These calculated values have been blurred a little, so none is exact

Crystal; Space group; Case; Theory; Remark; Result
InGaZnO4 (indium gallium zinc oxide); No. 10; Si atom occupying a Ga lattice site next to the H interstitial, modeled as an ordered alloy; approximate DFT-HSE06; -; pair binding energy (Si_Ga[1+] + H_i[1+] → (Si_Ga-H_i)[2+], energy cost of separating the pair) -0.17 eV
quartz (silicon(IV) oxide); No. 154; C atom occupying an O lattice site next to a Sn atom occupying a Si lattice site; approximate DFT-HSE06; -; acceptor level (0/1-) above E_v 4.6 eV
monoclinic zirconium(IV) oxide; -; Sr atom occupying a Zr lattice site next to a Ti atom occupying a Zr lattice site; approximate DFT-HSE06; "the host may rearrange around Sr_Zr–Ti_Zr(0); the host may rearrange around Sr_Zr(0)"; pair binding energy (neutral defects, energy cost of separating the pair) 0.73 eV
wurtzite aluminium nitride; -; Ga atom occupying an Al lattice site next to a Si atom occupying an Al lattice site; approximate DFT-HSE06; -; transition level (1+/1-) above E_v 5.45 eV